Machine-learning estimates, not calculations

Q: What does ML-predicted r2SCAN+rVV10 give for the Fd-3m PrPt2(100)/R-3m Bi2Te3(0001) interface (remark: this method failed a lab check: work of separation)?
A: The work per unit area to separate the interface into two free surfaces is 1.54 J/m^2.

Task: estimate the ML-predicted r2SCAN+rVV10 result for the P-3m1 Ag2F(01-11)/P-4m2 InGaSb2(100) [zincblende (110)] interface (remark: this method failed a lab check: work of separation).
Answer: work per unit area to separate the interface into two free surfaces 1.24 J/m^2

Q: What does ML-predicted r2SCAN+rVV10 give for P4/mmm Sr2Nb5O9(001) on Fm-3m ErSb(100)?
A: The work per unit area to separate the interface into two free surfaces is 1.73 J/m^2.

Task: estimate the ML-predicted r2SCAN+rVV10 result for the P2_13 RuSi(100)/F-43m ScPtSb(100) interface.
Answer: work per unit area to separate the interface into two free surfaces 2.92 J/m^2

Task: estimate the ML-predicted r2SCAN+rVV10 result for the Cmcm CrB(010)/I4/mmm Ba2ZrO4(001) interface (remark: this method failed a lab check: work of separation).
Answer: work per unit area to separate the interface into two free surfaces 1.47 J/m^2

Task: estimate the ML-predicted r2SCAN+rVV10 result for the R-3m RbLuO2(10-14)/R-3m RbTbSe2(10-14) interface.
Answer: work per unit area to separate the interface into two free surfaces 0.65 J/m^2

Task: estimate the ML-predicted r2SCAN+rVV10 result for R-3m MoB2(10-11) on I4/mmm TiH2(112).
Answer: work per unit area to separate the interface into two free surfaces 3.42 J/m^2

Q: What does ML-predicted r2SCAN+rVV10 give for the Pnma SrH2(001)/P6_3mc ZnS(0001)A interface?
A: The work per unit area to separate the interface into two free surfaces is 0.83 J/m^2.

Q: What does ML-predicted r2SCAN+rVV10 give for the Pmmn Cu3Al(021)/I4/mmm BaO2(001) interface (remark: this method failed a lab check: work of separation)?
A: The work per unit area to separate the interface into two free surfaces is 1.48 J/m^2.

Q: What does ML-predicted r2SCAN+rVV10 give for the P2/c ScNbO4(010)/Cmcm CaSO4(010) interface?
A: The work per unit area to separate the interface into two free surfaces is 0.8 J/m^2.

Q: What does ML-predicted r2SCAN+rVV10 give for the Pnnm In4Te3(010)/Pm-3m RbHgF3(110) interface?
A: The work per unit area to separate the interface into two free surfaces is 0.66 J/m^2.

Q: What does ML-predicted r2SCAN+rVV10 give for the Fm-3m TbAs(100)/I4/mcm CuAl2(110) interface?
A: The work per unit area to separate the interface into two free surfaces is 1.4 J/m^2.

Q: What does ML-predicted r2SCAN+rVV10 give for the P6_3/mmc Ru(10-11)/P2_1/c LaVO4(010) interface (remark: this method failed a lab check: work of separation)?
A: The work per unit area to separate the interface into two free surfaces is 1.21 J/m^2.

Task: estimate the ML-predicted r2SCAN+rVV10 result for P-6m2 NbN(10-11) on Fm-3m Co2FeSi(111).
Answer: work per unit area to separate the interface into two free surfaces 4.24 J/m^2

Task: estimate the ML-predicted r2SCAN+rVV10 result for the Im-3m Ta(110)/I4/mmm NbGa3(112) interface.
Answer: work per unit area to separate the interface into two free surfaces 4 J/m^2

Q: What does ML-predicted r2SCAN+rVV10 give for the I-42d ZnGeP2(110)/Fm-3m NaCl(110) interface?
A: The work per unit area to separate the interface into two free surfaces is 0.65 J/m^2.

Q: What does ML-predicted r2SCAN+rVV10 give for the Im-3m Mo(110)/Pca2_1 CoAsS(100) interface (remark: this method failed a lab check: work of separation)?
A: The work per unit area to separate the interface into two free surfaces is 3.21 J/m^2.

Task: estimate the ML-predicted r2SCAN+rVV10 result for the C2/m TaTe2(20-1)/P4/mmm MnPt(110) interface.
Answer: work per unit area to separate the interface into two free surfaces 1.37 J/m^2

Q: What does ML-predicted r2SCAN+rVV10 give for the Cmc2_1 Si2N2O(110)/R-3c NaNO3(10-14) interface?
A: The work per unit area to separate the interface into two free surfaces is 1.11 J/m^2.

Task: estimate the ML-predicted r2SCAN+rVV10 result for a Pt(001) coating on ε-TaN-type TaN(10−11) (remark: this method has passed no lab check, and failed one on pairs that react).
Answer: reversible work per unit area to separate the interface into two free surfaces 4.11 J/m^2

Task: estimate the ML-predicted r2SCAN+rVV10 result for Fm-3m Co(111) on Pnma IrSi(011).
Answer: work per unit area to separate the interface into two free surfaces 3.58 J/m^2

Task: estimate the ML-predicted r2SCAN+rVV10 result for a Pd(001) coating on Pd2Si(0001) (remark: this method has passed no lab check, and failed one on pairs that react).
Answer: reversible work per unit area to separate the interface into two free surfaces 3.38 J/m^2

Task: estimate the ML-predicted r2SCAN+rVV10 result for a Ce(111) coating on NaCl(110) (remark: this method failed a lab check: a work of adhesion's change between two substrates).
Answer: reversible work per unit area to separate the interface into two free surfaces 0.76 J/m^2

Q: What does ML-predicted r2SCAN+rVV10 give for the Fm-3m PrH2(111)/P2_1/m TaS3(10-1) interface?
A: The work per unit area to separate the interface into two free surfaces is 1.21 J/m^2.